Output of a DFT surrogate for materials that may not exist (not simulated directly):

crystal	symmetry	case	method	remark	result
a-Al2O3-La2O3 (molar ratio 80:20)	-	-	an ML model of a learned potential	-	mass per unit volume 3.81 g/cm3
Dy3FeGaS7	No. 173	H in an interstitial position (H_i)	an ML model of the study of a defect (r²SCAN, against HSE06's band edges)	further charges may be stable	mid-gap defect formation energy in the most favourable chemical-potential limit 1.58 eV
ScFeSi	P-62m	(11-20) surface	ML-r2SCAN meta-GGA	-	work function Φ 3.55 eV
Zr3Cu4Si2/Ga2AsSb(001) interface	-	-	ML-r²SCAN with HSE06 band edges	this method failed a lab check	electron barrier height 0.07 eV
Ba5La15Bi8Sb8	P-3m1	-	ML-r²SCAN+rVV10	-	estimated band gap Eg 0.00 eV
bilayer AgCSeO3F3	-	-	ML-r²SCAN+rVV10	this method failed a lab check	reversible work of separation per unit interface area 0.191 J m⁻²
HfRhPt2	No. 216	(2 2 1)-oriented surface	ML-r²SCAN+rVV10	-	surface energy 2.69 J m⁻²
Li3(SO3)(OH)	No. 11	(H_O + O_H) defect complex, charge: 0	ML-r²SCAN+rVV10	-	formation energy of a pair of neighbouring anti-site defects 3.18 eV